Machine-learning estimates, not calculations

Crystal & Space group & Case & Theory & Remark & Result \\
\hline
4H-SiC & - & B_Si-Co_Si complex & ML-HSE06 & shallow levels aren't counted & thermodynamic -2/-3 level above the valence band 2.38 eV \\
beta-Ga2O3 & C2/m & N on O's site next to interstitial O & estimated HSE06 & - & energy gain upon N_O(+3) + O_i(+1) → N_O–O_i(+4) 1.32 eV \\
h-BN & P63/mmc & Lu_B-N_B complex & ML-estimated HSE06 & - & binding energy of the pair in charge state +1 1.45 eV \\
wurtzite AlN & - & Cd at an Al site paired with a H interstitial & ML-HSE06 & shallow levels aren't counted & transition level above valence band (0/-2) 4.01 eV \\
Ir & - & B on the Ir site paired with a Ir vacancy, fcc & estimated r2SCAN & - & hopping barrier for long-range diffusion 1.58 eV \\
Y2O3 & Ia-3 & Sr migration by the vacancy mechanism, bixbyite, on Y's site, paired with a vacancy of Y, charge -4 & estimated r2SCAN & - & long-range migration barrier 2.62 eV \\
α-Al2O3 & - & germanium at an aluminum site next to sulfur on the oxygen site & ML-estimated HSE06 & shallow levels aren't counted & ε(+5/+3) above the valence band maximum 0.09 eV \\
wurtzite GaN & - & Sc_Ga-Ta_Ga pair & surrogate HSE06 & - & binding energy of the neutral pair 0.28 eV \\
monoclinic ZrO2 & P21/c & Be_Zr substitution next to a H interstitial & estimated HSE06 & - & binding energy for Be_Zr(0) + H_i(+1) → Be_Zr–H_i(+1) 0.97 eV \\
SiGe, ordered as zinc blende (the real alloy is random) & - & Sb on Si's site next to interstitial H & ML-HSE06 & shallow levels aren't counted & ε(+2/0) − E_V 0.06 eV \\
ferroelectric orthorhombic HfO2 & - & Ta substituting for Hf paired with one Lu atom in place of a host Hf atom at nearest-neighbour distance & estimated HSE06 & shallow levels aren't counted & transition level below conduction band (-3/-4) 0.65 eV \\
2H-WS2 & P63/mmc & extra F atom between lattice sites directly beside Ge occupying one W site & surrogate HSE06 & - & binding energy evaluated at mid-gap -0.42 eV \\
InGaZnO4 & P2/m & Sb substituting for Zn adjacent to Al occupying one Zn site, an ordered alloy & estimated HSE06 & - & Fermi-level-dependent binding energy at the conduction band's bottom -0.26 eV \\
α-quartz SiO2 & - & complex of Sn substituting for Si and an interstitial Cr atom at nearest-neighbour separation & ML-estimated HSE06 & - & Fermi-level-dependent binding energy at the conduction band's bottom 0.92 eV \\
Ge-I & - & Te_Ge-Y_Ge pair & ML-predicted HSE06 & - & binding energy with the Fermi level at mid-gap 0.98 eV \\
diamond-cubic elemental silicon & Fd3̄m & vacancy-mediated vanadium diffusion on the silicon sublattice, 1- charge state & ML-estimated HSE06 & - & migration barrier 1.87 eV \\